Surrogate-model predictions

Crystal; Case; Theory; Binding energy (positive if they attract) (O_Hf(0) + Li_i(+1) → O_Hf–Li_i(+1)) [eV]
baddeleyite-type HfO2; O-on-Hf antisite adjacent to a Li interstitial defect (O_Hf–Li_i); estimated HSE06; 1.08